Surrogate-model predictions

Im-3m Ta(110) on Pnma NaMgF3(001) was studied in ML-r2SCAN+rVV10 (remark: this method failed a lab check: work of separation), where its work of separation W_sep equals 0.83 J/m^2.

P63/mmc Pt2B(10-10) on P-31c Ti6O(0001) was studied in ML-r2SCAN+rVV10, where its work of separation W_sep equals 5.53 J/m^2.

Rh(100)/Ag3Sn(001) was studied in ML-r2SCAN+rVV10, where its work of separation W_sep equals 3.23 J/m^2.

PaN(111)/SnSe(010) (Cmcm) was studied in ML-r2SCAN+rVV10 (remark: this method failed a lab check: work of separation), where its work of separation W_sep equals 2.39 J/m^2.